All results below come from a machine-learned surrogate that estimates what the named method would give; none is a calculation or measurement. Some random noise has been added.

The ML-predicted HSE06 prediction for the pairwise binding energy of rutile SnO2 with Nb on the Sn sublattice sitting right next to Cr occupying one Sn site (remark: all defects neutral) is 2.19 eV.
Within ML-predicted r2SCAN, the dopant segregation energy (positive if the dopant prefers the semiconductor interior to every interface site) for Sc2Pt on Si(111) with interstitial Li at the interface (remark: an idealized interface) comes to about -0.2 eV.
Going by ML-predicted r2SCAN, the segregation energy (negative when the best interface site is more stable than a site inside the semiconductor) for one vanadium atom in an interstitial position at the plane of contact between Ti3Pt5 (relaxed from COD 1522192) and Si(111) (remark: an idealized interface) should be -1.85 eV.
For Fe(110) on rock salt-type NaCl(110) with Si impurities at 1.2e15 cm⁻² between them (remark: this method failed a lab check: a work of adhesion's change between two substrates), the interfacial work of separation expected from ML-predicted r2SCAN+rVV10 is 0.5 J/m2.
Evaluating the relaxed adhesion energy (work per area to split the interface, minimized over which surface keeps the impurity) for the Fe(110)/Pd-ended PdCoO2(0001) (delafossite structure) boundary decorated with F at a dose of 5.8e14 cm^-2 (remark: not checked against measurements) with ML-predicted r2SCAN gives 2.1 J/m².
[ML-predicted r2SCAN] The interfacial segregation energy (energy at the preferred interface site, taking the semiconductor interior as zero) for the VSi2/Si(110) heterointerface hosting Co at an interstitial site (remark: an idealized interface) is about -2.50 eV.
With exchange and correlation described by ML-predicted HSE06, the binding energy (energy released when two neutral defects form a neutral pair) for one Br atom in place of a host O atom next to an interstitial Fe atom in bixbyite In2O3 is -1.07 eV.
In this work, the pairing energy (isolated neutral defects minus neutral pair, positive if bound) for the Mn interstitial adjacent to the Ag_i defect in fluorite CaF2 at the ML-predicted HSE06 level is about 0.2 eV.
